Output of a DFT surrogate for real and hypothetical materials

| Crystal | Space group | Functional | Result |
|---|---|---|---|
| ordered AgSn0.5Ge0.5S2 | Pmn2_1 | ML-r2SCAN+rVV10 | vibrational free energy F_vib at T = 600 K -180 meV/atom |
| Ir3Zn5 | Cmmm | ML-r2SCAN | solar absorptance α_s (opaque) 40.3 % |